According to ML-DFT (r2SCAN), LuCuSe2 (P3m1) has a mean lattice thermal conductivity with one isotope of each element at 300 K by the Boltzmann equation in r2SCAN of 3.09 W/(m K). At the ML model of a dielectric-dependent hybrid + spin-orbit coupling level, the junction between β-In0.5Ga1.5O3 and β-Al0.25Ga1.75O3 (substrate: β-Ga2O3(010)) (remark: this method failed a lab check) shows an electron barrier from the first layer into the second of 0.75 eV. According to ML-DFT (r2SCAN), a single platinum impurity atom in Hf (P63/mmc) has a heat of solution from its element of -0.97 eV. At the ML-r²SCAN+rVV10 with HSE06 band edges level, a substitutional vanadium impurity at the Bi site in BiOCl (P4/nmm) (in the growth that favours it most) (remark: further charges may be stable) shows a formation energy with Fermi level in mid gap of 1.34 eV. According to ML-r²SCAN with hybrid band edges, GaN with an a-Si2Lu2O7 overlayer (remark: a learned potential made the glass; this method failed a lab check) has an electron barrier of 2.79 eV. According to ML-DFT (r2SCAN), the (100) surface of TaIr2Sn3 (Cmmm) has a surface energy of 1.20 J/m². At the ML-r²SCAN, quasi-harmonic to first order level, Hf3AlC2 (P4/mmm) shows a mean linear thermal expansion at 300 K by r2SCAN of 6.3 10⁻⁶/K. At the ML-r²SCAN+rVV10 with HSE06 band edges level, Fm-3m Fe3Si(111) on Fm-3m MgO(100) (remark: this method failed a lab check) shows an electron barrier of 2.57 eV. According to ML-hybrid DFT (HSE06), La3NTe3 (C2/m) has an electronic permittivity of 7.71. At the ML-hybrid DFT (HSE06) level, Ga3(P2O7)2 (P1) shows an estimated band gap of 3.92 eV. According to ML-DFT (r2SCAN), Mn3SeGe2 (Pmc21) has a shear modulus of 38.0 GPa. At the ML-r²SCAN+rVV10 level, Fm-3m AgCl(110) on Fm-3m Co2FeAl(110) (remark: this method failed a lab check) shows a work of separation of 1.80 J/m².